Surrogate-model predictions

Task: estimate the ML-predicted r2SCAN+rVV10 result for R-3m PdCoO2(01-12) on Pm-3m K3AuO(110) (remark: this method failed a lab check: work of separation).
Answer: W_sep 0.69 J m-2

Q: What does ML-predicted r2SCAN+rVV10 give for Fm-3m MgS(100) on P212121 GeF2(100)?
A: The W_sep is 0.46 J m-2.

Q: What does ML-predicted r2SCAN+rVV10 give for SrF₂ (111) [Fm3̄m]/CsF (100) [Fm3̄m]?
A: The W_sep is 0.27 J m-2.

Q: What does ML-predicted r2SCAN+rVV10 give for AlN (0001)A [P6₃mc]/Ba₂TiO₄ (010) [P2₁/c]?
A: The W_sep is 1.52 J m-2.

Q: What does ML-predicted r2SCAN+rVV10 give for Ti₃Al (0001) [P6₃/mmc]/NaCl (110) [Fm3̄m] (remark: this method failed a lab check: work of separation)?
A: The W_sep is 0.77 J m-2.

Q: What does ML-predicted r2SCAN+rVV10 give for P-3m1 Sc2C(0001) on Pbca HfO2(010) (remark: this method failed a lab check: work of separation)?
A: The W_sep is 2.8 J m-2.

Q: What does ML-predicted r2SCAN+rVV10 give for PtP₂ (100) [Pa3̄]/Ba₂MgWO₆ (100) [Fm3̄m]?
A: The W_sep is 1.59 J m-2.

Task: estimate the ML-predicted r2SCAN+rVV10 result for Co (100) [Fm3̄m]/BaS₃ (001) [P4̄2₁m] (remark: this method failed a lab check: work of separation).
Answer: W_sep 2.8 J m-2

Task: estimate the ML-predicted r2SCAN+rVV10 result for HoRh (100) [Pm3̄m]/LiTaO₃ (112̄0) [R3c] (remark: this method failed a lab check: work of separation).
Answer: W_sep 2.06 J m-2

Task: estimate the ML-predicted r2SCAN+rVV10 result for CoAl(110) on SrF2(111) (fluorite structure) (remark: this method failed a lab check: a work of adhesion's change between two substrates).
Answer: W_sep 0.44 J m-2

Task: estimate the ML-predicted r2SCAN+rVV10 result for P63/mmc ZrNi3(0001) on F-43m GaSb(100) (remark: this method failed a lab check: work of separation).
Answer: W_sep 2.49 J m-2

Task: estimate the ML-predicted r2SCAN+rVV10 result for ZnTe (110) [F4̄3m]/CdSnP₂ (101) [I4̄2d].
Answer: W_sep 0.62 J m-2

Task: estimate the ML-predicted r2SCAN+rVV10 result for WB (001) [I4₁/amd]/BiTi₈O₇ (010) [Cmmm].
Answer: W_sep 2.73 J m-2

Q: What does ML-predicted r2SCAN+rVV10 give for Pd₂B (101) [Pnnm]/Sr₂Ge (001) [Pnma] (remark: this method failed a lab check: work of separation)?
A: The W_sep is 2.03 J m-2.

Task: estimate the ML-predicted r2SCAN+rVV10 result for SrY₂O₄ (001) [Pnma]/Ga₂AsP (100) [P4̄m2] [zincblende (110)].
Answer: W_sep 0.85 J m-2

Q: What does ML-predicted r2SCAN+rVV10 give for Fm-3m Na2O(111) on Cmc21 K2Se3(110)?
A: The W_sep is 0.3 J m-2.